Surrogate-model predictions

* alpha-Al2O3 (space group R-3c), nearest-neighbour pair of the Nb_Al substitutional defect and Y occupying one Al site: ML-predicted HSE06 complex binding energy for total charge -2 0.77 eV
* silicon, nitrogen interstitial beside silver replacing a silicon atom: ML-predicted HSE06 (remark: shallow levels aren't counted) E(0/-1) − E_VBM 0.78 eV
* bulk hexagonal BN, C in place of one N atom paired with a Co interstitial: ML-HSE06 (remark: shallow levels aren't counted) ε(+2/+1) above the valence band maximum 0.27 eV
* bulk 2H-WS2, Cl_S-V_S complex: estimated HSE06 complex binding energy with E_F at the valence band's top 0.06 eV
* cubic InP (space group F-43m), nearest-neighbor pair of substitutional Re on the In sublattice and an Ag_In substitution: ML-estimated HSE06 binding energy (positive if they attract) (Fermi level at the valence band's top) 0.47 eV
* GaN (space group P63mc), B interstitial in the -1 charge state, wurtzite: ML-predicted r2SCAN long-range migration barrier 1.68 eV
* CaF2 (space group Fm-3m, No. 225), carbon on the fluorine site adjacent to vanadium in an interstitial position: ML-DFT-HSE06 (remark: shallow levels aren't counted) transition level (+5/+4) below E_c 6.22 eV
* cubic BAs (space group F-43m), nitrogen replacing an arsenic atom next to a vacant boron site: estimated HSE06 (remark: shallow levels aren't counted) distance of the 0/-1 level below the conduction band 1.4 eV
* zinc-blende ZnSe, substitutional Cu on the Zn site directly beside As occupying one Zn site: estimated HSE06 binding energy (positive if they attract) (between neutral defects) 1.65 eV
* zinc-blende ZnS (space group F-43m), Te occupying one S site immediately neighbouring a single F atom replacing S: ML-HSE06 binding energy with pair and constituents neutral 0.43 eV
* cubic Y2O3, complex of chlorine replacing an oxygen atom and a V_O vacancy: ML-HSE06 (remark: shallow levels aren't counted) -1/-2 thermodynamic level (from VBM) 5.61 eV
* cubic diamond (C), vacancy left by a missing C atom as a nearest neighbour of one K atom in an interstitial position: ML-HSE06 reaction energy gain for v_C(0) + K_i(+1) → v_C–K_i(+1) 3.37 eV
* beta-Ga2O3, P on O's site next to Ta on Ga's site: surrogate HSE06 binding energy (positive if they attract) (Fermi level at the conduction band's bottom) 0.24 eV
* orthorhombic Si2N2O, Au_int in charge state 0: ML-estimated r2SCAN long-range migration barrier 0.48 eV
* ZrO2 (space group P42/nmc), Ca_Zr + V_Zr complex in charge state -6, tetragonal: surrogate r2SCAN hopping barrier for long-range diffusion 3.03 eV
* A-type La2O3, substitutional Na on the La site in the first coordination shell of an interstitial O atom: ML-HSE06 binding energy (attraction positive) for Na_La(-2) + O_i(-2) → Na_La–O_i(-4) -0.1 eV
* monoclinic HfO2, nearest-neighbour pair of Mg on the Hf sublattice and substitutional As on the Hf site: ML-HSE06 pair binding energy for a Fermi level at mid-gap 0.8 eV
* 3C-SiC (space group F-43m), scandium replacing a carbon atom beside a Be_C substitution: ML-predicted HSE06 binding energy (positive if they attract) (between neutral defects) 2.25 eV
* Hf0.5Zr0.5O2 in hafnia's polar orthorhombic form, with Hf and Zr in alternate (001) planes, sodium substituting for hafnium next to a carbon atom at an interstitial site: surrogate HSE06 (remark: shallow levels aren't counted) transition level below conduction band (+1/-2) 1.86 eV
* ZnTe, Br interstitial, q = +1, zinc-blende: ML-estimated r2SCAN kinetic barrier to long-range diffusion 0.65 eV
* CuAu-I ordered InGaAs2 (space group P-4m2), La substituting for In directly beside Sc at a site normally held by In, an ordered alloy: ML-HSE06 binding energy of the neutral pair 0.01 eV
* GaAs (space group F-43m), Cl(As) diffusing via V(As) carrying total charge +3, zinc-blende: ML-predicted r2SCAN migration enthalpy 2.33 eV
* cubic In2O3, Sr_In-O_i complex: surrogate HSE06 binding energy at E_F = mid-gap 0.73 eV
* alpha-quartz SiO2 (space group P3221), Cu substituting for Si next to a Cu_Si substitution: ML-predicted HSE06 (remark: shallow levels aren't counted) location of ε(-2/-4) above the valence band edge 4.56 eV
* TiSi2 (space group Fddd), Nb on Si moving with a neighbouring V_Si, C54: estimated r2SCAN migration enthalpy 1.59 eV
* cassiterite (SnO2), substitutional Se on the O sublattice paired with a Na interstitial: ML-estimated HSE06 neutral binding energy 0.17 eV
* hafnon, HfSiO4, substitutional P on the Si site and Te occupying one O site side by side: surrogate HSE06 complex binding energy, P_Si(-3) + Te_O(0) → P_Si–Te_O(-3) 1.95 eV
* Ge (space group Fd-3m), +1 state of substitutional Pd on the Ge sublattice diffusing with a Ge vacancy, diamond-cubic: ML-estimated HSE06 migration barrier 0.92 eV
* wurtzite AlN (space group P63mc), 1NN complex of the Al monovacancy with substitutional K on the Al site: ML-estimated HSE06 binding energy with pair and constituents neutral 2.94 eV
* β-Si₃N₄ (space group P6₃/m), germanium substitutional on silicon paired with interstitial vanadium: ML-HSE complex binding energy (Ge_Si²⁻ + vanadiumᵢ⁰ ⇌ (Ge_Si–vanadiumᵢ)²⁻, energy released on pairing) 1.15 eV
* crystalline InGaZnO4, with Ga and Zn ordered in rows, Ti_Ga-V_Zn complex: ML-estimated HSE06 binding energy associated with Ti_Ga(+1) + v_Zn(-2) → Ti_Ga–v_Zn(-1) 0.98 eV
* orthorhombic NiSi, Zn_Si + V_Si complex: ML-predicted r2SCAN migration barrier 1.7 eV